Calculated results with some random noise added

ZrSiO4 (I41/amd), F on O's site next to interstitial H by approximate HSE06 → location of ε(0/-1) above the valence band edge 5.75 eV
A-La2O3, Hf at a site normally held by La next to a vacancy on the O sublattice by approximate HSE06 → ε(-2/-3) above the valence band maximum 4.94 eV
silicon, Ge_Si-Zn_Si complex by approximate HSE06 → -1/-2 level relative to the VBM 0.42 eV
β-Ga2O3, Ca_Ga-V_Ga complex by approximate HSE06 (remark: Ca_Ga–v_Ga(+3) can rearrange into a lower defect; the host may rearrange around Ca_Ga–v_Ga(+3); Ca_Ga–v_Ga(0) can rearrange into a lower defect; Ca_Ga–v_Ga can rearrange into a lower defect) → location of ε(+3/0) above the valence band edge 0.15 eV
4H-SiC, As on Si's site next to a vacancy of Si by approximate HSE06 (remark: As_Si–v_Si can rearrange into a lower defect) → thermodynamic charge transition level (-2/-3) from the valence band 2.65 eV
hafnon, HfSiO4, nearest-neighbour configuration of Ti occupying one Hf site and Al at a site normally held by Si by approximate HSE06 → location of ε(+2/+1) above the valence band edge -0.23 eV
wurtzite AlN, nearest-neighbor pair of substitutional S on the N sublattice and a Ca atom occupying an Al site by approximate HSE06 → E(+1/0) − E_VBM 0.95 eV
o-HfO2 (Pca21), La on Hf's site next to Ta on Hf's site by approximate HSE06 → ε(0/-1) above the valence band maximum 4.62 eV